A fitted model's guesses

| formula | symmetry | method | remark | result |
|---|---|---|---|---|
| Ni2GeO4 | Fddd | ML-DFT (r2SCAN) | without LO-TO splitting | highest-frequency Γ mode without LO–TO splitting 784 cm-1 |
| InW₃ | Pm3̄n, No. 223 | ML-DFT (r2SCAN) | - | shear modulus G 118 GPa |
| Ra3MgW2O9 | C2 | ML-r2SCAN+U | without LO-TO splitting | highest-frequency Γ mode without LO–TO splitting 775 cm-1 |
| RuSc–a-SiO₂ interface | - | ML-DFT (r2SCAN) | a learned potential made the glass; this method failed a lab check | eWF 3.46 eV |